CaSiP2 (space group I-42d) by ML-r2SCAN shifted to the HSE06 gap => refractive index at 589 nm 3.2
Rb2CaMgTe4 (space group C2/m) by ML-r2SCAN+rVV10 shifted to the HSE06 gap => refractive index at 589 nm 2.8
C10H4Cl5NO2S (space group P-1) by ML-r2SCAN+rVV10 shifted to the HSE06 gap => refractive index at 589 nm 1.9
GeF2 (germanium difluoride) (space group Cmcm) by an ML model of an independent-particle absorption spectrum (r2SCAN, shifted to HSE06's gap) => refractive index at 589 nm 1.8
Na2MnF5 (space group P21/c) by ML-r2SCAN+U shifted to the HSE06 gap => refractive index at 589 nm 1.4
Sr2LaBiO6 (space group R-3) by ML-r2SCAN shifted to the HSE06 gap => refractive index at 589 nm 2.0
Li2ZnGeS4 (space group Pmn21) by ML-r2SCAN shifted to the HSE06 gap => refractive index at 589 nm 2.2
C26H14Cl2N2O4 (space group P-1) by ML-r2SCAN+rVV10 shifted to the HSE06 gap => refractive index at 589 nm 2.1
Ba2Ca2Bi2Se (space group I4/mmm) by ML-r2SCAN shifted to the HSE06 gap + spin-orbit coupling => refractive index at 589 nm 3.5
Rb2NaPaTeSe9 (space group C2/c) by ML-r2SCAN shifted to the HSE06 gap + spin-orbit coupling => refractive index at 589 nm 3.2
NaTlPaI6 (space group P-31c) by ML-r2SCAN+rVV10 shifted to the HSE06 gap => refractive index at 589 nm 2.0
CuC3S4Bi (space group Pbca) by ML-r2SCAN shifted to the HSE06 gap => refractive index at 589 nm 3.0
SnSO4 (stannous sulfate) (space group P21/m) by ML-r2SCAN shifted to the HSE06 gap => refractive index at 589 nm 1.9
RbH2PO3S (space group Cm) by ML-r2SCAN shifted to the HSE06 gap => refractive index at 589 nm 1.7
BaRa2Sb6Se12O6 (space group Cc) by ML-r2SCAN shifted to the HSE06 gap => refractive index at 589 nm 2.8
CaNp2GeP6S12 (space group P1) by ML-r2SCAN+rVV10 shifted to the HSE06 gap => refractive index at 589 nm 2.7
LiNd(HfN2)2 (space group P21/m) by ML-r2SCAN shifted to the HSE06 gap => refractive index at 589 nm 3.1
Ba5Sb3Cl (space group P63/mcm) by ML-r2SCAN+rVV10 shifted to the HSE06 gap => refractive index at 589 nm 3.6
CaPr2S2F4 (space group I4/mmm) by ML-r2SCAN shifted to the HSE06 gap => refractive index at 589 nm 2.2
Cu2Te2O5Br2 (space group P-4) by ML-r2SCAN shifted to the HSE06 gap => refractive index at 589 nm 2.2
Tl4CuTaO6 (space group C2) by ML-r2SCAN shifted to the HSE06 gap => refractive index at 589 nm 2.6
Li3Ca2PaPb10Se16 (space group P2) by ML-r2SCAN+rVV10 shifted to the HSE06 gap => refractive index at 589 nm 3.8
FrKRb2Ag2As2 (space group P-1) by ML-r2SCAN+rVV10 shifted to the HSE06 gap => refractive index at 589 nm 3.3
Sr2Cu3O5 (space group Cmmm) by ML-r2SCAN shifted to the HSE06 gap => refractive index at 589 nm 2.7
AsCl3 (arsenic trichloride) (space group R-3) by ML-r2SCAN+rVV10 shifted to the HSE06 gap => refractive index at 589 nm 2.1
CaH2P4O12 (space group P-1) by ML-r2SCAN shifted to the HSE06 gap => refractive index at 589 nm 1.6
C8H16F4O2Sn (space group P-1) by ML-r2SCAN+rVV10 shifted to the HSE06 gap => refractive index at 589 nm 1.6
YAmSb2P5O17 (space group Cmce) by ML-r2SCAN shifted to the HSE06 gap => refractive index at 589 nm 1.8
ZnAl4As4Se (space group R3m) by ML-r2SCAN shifted to the HSE06 gap => refractive index at 589 nm 3.0
Bi2Te2S5(TeS3)2 (space group P21/c) by ML-r2SCAN shifted to the HSE06 gap => refractive index at 589 nm 4.0
Si6H9C9S6O29 (space group C2) by ML-r2SCAN+rVV10 shifted to the HSE06 gap => refractive index at 589 nm 1.7
Mn2MoF7 (space group C2) by ML-r2SCAN shifted to the HSE06 gap => refractive index at 589 nm 1.6